Machine-learning estimates, not calculations

With estimated r2SCAN+rVV10, we obtain for Pt3Sn (111) deposited on corundum-type Al2O3 (0001) (remark: this method failed a lab check: a work of adhesion's change between two substrates) a reversible work per unit area to separate the interface into two free surfaces of 1.15 J m-2. With estimated r2SCAN+rVV10, we obtain for I4_1md NbAs (103)/Fm-3m HfC (100) a work per unit area to separate the interface into two free surfaces of 1.53 J m-2. Calculations on P6_3/m Nb3Te4 (10-10)/Fd-3m MgCu2 (100) with estimated r2SCAN+rVV10 yield a work per unit area to separate the interface into two free surfaces of 1.33 J m-2. Calculations on Pnma CoB (210)/P6_3/mcm Ti5Si3 (10-11) with estimated r2SCAN+rVV10 yield a work per unit area to separate the interface into two free surfaces of 4.29 J m-2. With estimated r2SCAN+rVV10, we obtain for I4_1/amd Sn (101)/R-3m Ti8C5 (01-15) a work per unit area to separate the interface into two free surfaces of 2.74 J m-2. Calculations on I4/mmm Ba4Sb2O (001)/Fm-3m RbCl (100) with estimated r2SCAN+rVV10 yield a work per unit area to separate the interface into two free surfaces of 0.25 J m-2. With estimated r2SCAN+rVV10, we obtain for Fm-3m Pt(100) on Pnma IrGe(001) a work per unit area to separate the interface into two free surfaces of 3.78 J m-2. With estimated r2SCAN+rVV10, we obtain for R-3c TeO3(01-12) on P3121 GaAsO4(01-12) a work per unit area to separate the interface into two free surfaces of 1.8 J m-2.